To the reader: each result here is what a machine-learned model estimates the named functional would give, not a calculation or measurement. Some random noise has been added.

The short answer is that the ML-estimated HSE06 neutral-pair binding energy for a single Ru interstitial in the first coordination shell of interstitial Cr in ZrO2 is about 0.8 eV.
Method: ML-estimated HSE06; property: neutral-pair binding energy (positive when the pair is more stable than its separate neutral parts); structure: Mn at an interstitial site trapped at a single Hf vacancy in polar orthorhombic HfO2; value: 9.8 eV.
For Li on the B sublattice next to Y on the B sublattice in BN (P63/mmc), the pairing energy (isolated neutral defects minus neutral pair, positive if bound) expected from ML-estimated HSE06 is 2.1 eV.
The ML-estimated HSE06 data give the defect binding energy (pair and separate parts all uncharged, positive means bound) for a vacant Zn site and the Zr_Zn substitutional defect in adjacent positions in the wurtzite ZnO lattice as about 4.02 eV.
ML-estimated HSE06 puts the pairwise binding energy for one P atom in place of a host O atom next to a single La atom replacing Ti in TiO2 (P42/mnm) (remark: all defects neutral) at 2.3 eV.
The ML-estimated HSE06 number for the defect-pair binding energy of interstitial Au and the vanadium interstitial in adjacent positions in the 3C-SiC lattice (remark: all defects neutral) is 2.55 eV.
Applied to a defect pair in monolayer MoS2 with an added Ag atom on top of the layer next to one P atom in place of a host S atom, ML-estimated HSE06 gives the pair dissociation energy (energy needed to split the neutral pair into isolated neutral defects) as 2.4 eV.
Estimated complex binding energy (sum of the two neutral formation energies minus that of the neutral pair) for the Ag adatom next to Ta substituting for Mo in monolayer MoSe2 (ML-estimated HSE06): 1.74 eV.
The defect-pair binding energy that ML-estimated HSE06 assigns to a single Ca atom replacing Al adjacent to Ru occupying one Al site in zinc-blende AlAs (remark: all defects neutral) is 0.4 eV.
In ML-estimated HSE06, the pair binding energy (neutral charge states, negative if unbound) associated with a vacancy on the As sublattice and the Cd-on-Ga substitution in adjacent positions in the InGaAs2 lattice is about 2.1 eV.
For a defect pair in BeO (P63mc) with Cr at an interstitial site next to Ag occupying one Be site, the ML-estimated HSE06 binding energy (cost of moving the two defects far apart, all species neutral) is about 7.09 eV.
